Values estimated by a neural network for materials that may not exist

- SnSeS (space group P3m1), Nb atom occupying a S lattice site (Nb(S)): ML-r²SCAN+rVV10 with HSE06 band edges (remark: further charges may be stable) E_CBM - E(0/-) 0.21 eV
- CuAcO₂ (space group C2): ML-r2SCAN IR intensity summed over all modes 2169 km/mol
- RhPtP (space group P4/nmm): ML-r2SCAN cohesive energy Ec 5.42 eV/atom
- Mg9UV3O14 (space group Pm): ML-r²SCAN+U site magnetic moment (max.) 2.32 μ_B